Predictions of a model fitted to DFT for known or invented materials (not calculations).

monolayer GaTe supported on PtTe$_2$ was studied in ML-r²SCAN+rVV10 with HSE06 band edges (remark: this method failed a lab check), where its Schottky barrier Φ$_n$ equals 0.8 eV. Within ML-r²SCAN, the Ir impurity in Ru at T = 400 K is found to have a grain boundary segregation free energy of -0.2 eV. Within ML-r²SCAN, rubidium lithium oxide (RbLiO) (I4/mmm) (remark: without LO-TO splitting) is found to have a highest phonon wavenumber at q = 0 (without LO–TO splitting) of 599 cm⁻¹. C4H5CoN9 (C2/c) was studied in ML-r²SCAN+rVV10, where its bulk elastic modulus equals 24 GPa. Within ML-r²SCAN, intermetallic Nb$_6$Mo$_5$Al (Immm) is found to have a modulus of rigidity (G) of 78 GPa. O migration by the vacancy mechanism in BaBiBO4 (P21/m) (charge: -2, path: the easiest) was studied in ML-r²SCAN on a learned potential's paths, where its E$_{mig}$ equals 0.5 eV. intermetallic CrCuAl$_2$ (P4/mmm) was studied in ML-GGA-PBEsol, where its electron-phonon resistivity at 300 K equals 16 μΩ-cm. Within ML-r²SCAN, a (110)-oriented AlCaSeSi$_2$Te$_3$ surface (Im-3m) is found to have a work function of 4.3 eV.